GeO8Zr3 [I-42m, no. 121], niobium replacing zirconium by ML-r²SCAN with HSE06 band edges (remark: further charges may be stable) -> transition level above valence band (0/-1) 4.62 eV
BeHo2Ir2 [C2/c, no. 15] by ML-DFT (r2SCAN) -> formation energy -0.88 eV/atom
Ge0.42As0.31Te0.27 glass by ML-r²SCAN+rVV10 (remark: a learned potential made the glass) -> formation energy 0.10 eV/atom
CdNi9Pd3SnTa [Amm2, no. 38] by ML-DFT (r2SCAN) -> bulk modulus 191 GPa
Bi8Mg14Sc10Zr [Cc, no. 9] by ML-DFT (r2SCAN) -> formation energy -0.35 eV/atom
ScPdBi [P63/mmc], (10-10) surface by ML-DFT (r2SCAN) -> work function 4.14 eV
HfInGaSi2GeAs2 [Cc] by ML-r²SCAN+rVV10 -> predicted band gap 0.09 eV
palmierite-type Ba3V2O8(0001) on antiferroelectric PbZrO3(001) by ML-r²SCAN+rVV10 with HSE06 band edges -> valence offset (film less substrate) -1.63 eV